{"formula": "In2TeS5", "sg": "I-4", "xc": "ML-HSE06", "predicted energy band gap [eV]": 2.18}